compound; theory; valence band offset ΔEv (positive if lower in SiO₂) [eV]
tetragonal SrHBr(001)/SiO₂(101) [P4₁2₁2] heterojunction; ML-r2SCAN+rVV10 with HSE06 band edges; 2.48